Estimates, from a fitted model

For each compound: ML-estimated formation enthalpy [eV/atom]; ML-estimated coefficient of thermal conductivity [W/(m K)]
Ho2Ti2S7 = -1.84 0.93
Fe₃N₂ = -0.16 13.0
Ce5Sb3 = -1.06 1.75
InC2 = 0.47 42.5
NaReS₄ = -0.59 2.20
HgI₅Na₃ = -1.06 0.449
P₄Ru₃Se₁₂ = -0.32 4.69
Os12As5 = 0.07 9.7
TaTi₂ = -0.02 13.3
NaOs = 0.30 28.2
Sb₀.₆As₁.₄ = -0.04 6.6
Mn2Tm = -0.14 4.48
BFH₂ = -0.97 3.64
O₃SbSm₂ = -2.99 10.1
La9SbO16 = -3.52 2.25
HfN₀.₆₄Al₀.₁₆ = -1.47 11.4